Estimates for ideal, clean interfaces

## film of cubic Pd₃Sn(100) on TiSi₂(010) (Fddd)
ML-predicted r²SCAN+rVV10 results
work of separation: 3.8 J/m²

## film of D0a TaNi₃(100) on orthorhombic SrCaGe(100)
ML-predicted r²SCAN+rVV10 results
remark: this method failed a lab check: work of separation
work of separation: 1.7 J/m²

## film of cubic CdS(111)A on cubic PbTe(111)
ML-predicted r²SCAN+rVV10 results
work of separation: 0.5 J/m²

## Fe(110) on SrF2(110) (fluorite structure)
ML-predicted r²SCAN+rVV10 results
remark: this method failed a lab check: a work of adhesion's change between two substrates
work of separation: 0.6 J/m²

## P212121 KAs(001) on Fm-3m CdO(100)
ML-predicted r²SCAN+rVV10 results
work of separation: 0.5 J/m²

## film of PbFCl-type CaHBr(001) on trigonal Ho₂O₂Se(011̄1)
ML-predicted r²SCAN+rVV10 results
work of separation: 0.3 J/m²

## film of rhombohedral CdCN₂(112̄0) on rhombohedral Ba₃As₂O₈(011̄2)
ML-predicted r²SCAN+rVV10 results
work of separation: 1 J/m²

## film of cubic FeRh(100) on cubic GaP(100)
ML-predicted r²SCAN+rVV10 results
remark: this method failed a lab check: work of separation
work of separation: 2.8 J/m²

## Zr(0001)/TaN-terminated Ta₂N(1̄21̄1) stack
ML-predicted r²SCAN+rVV10 results
remark: this method has passed no lab check, and failed one on pairs that react
work of separation: 4.4 J/m²

## film of cubic TiW(111) [bcc (111)] on rhombohedral Sb₂Te₃(0001)
ML-predicted r²SCAN+rVV10 results
remark: this method failed a lab check: work of separation
work of separation: 2.4 J/m²

## film of marcasite-type CuSe₂(001) on rutile RuO₂(110)
ML-predicted r²SCAN+rVV10 results
work of separation: 1.3 J/m²

## film of tetragonal TaAs(001) on C40 TaGe₂(101̄0)
ML-predicted r²SCAN+rVV10 results
work of separation: 4.3 J/m²

## film of WC-type ZrTe(101̄0) on cubic LaPt₂(110)
ML-predicted r²SCAN+rVV10 results
work of separation: 1.4 J/m²

## Ni(001)/TiSi(001) stack
ML-predicted r²SCAN+rVV10 results
remark: this method has passed no lab check, and failed one on pairs that react
work of separation: 4.2 J/m²

## film of cubic Ba₃SnO(100) on cubic YSb(100)
ML-predicted r²SCAN+rVV10 results
work of separation: 1 J/m²

## film of spinel ZnAl₂S₄(110) on rhombohedral RbTmS₂(0001)
ML-predicted r²SCAN+rVV10 results
work of separation: 0.4 J/m²